ML-r2SCAN with HSE06 band edges predicts that antisite Ho on the Ca sublattice in TaHoCa2O6 (P21/c, monoclinic) (remark: further charges may be stable; 4f levels left out) has a (0/+) charge transition level above the VBM of 5.1 eV. ML-r2SCAN+rVV10 with HSE06 band edges predicts that Zr on Y's site in YCuTe2 (P3m1) (remark: further charges may be stable) has a (0/+) charge transition level above the VBM of 0.7 eV.